Formula  Space group  Functional  B<sub>0</sub> [GPa]
MgCa<sub>2</sub>O<sub>3</sub>  Immm, orthorhombic  ML-DFT (r2SCAN)  127